Estimates, from a fitted model

For the model, Eu3ClO gets an ML-estimated room-temperature resistivity of 1307 μΩ cm.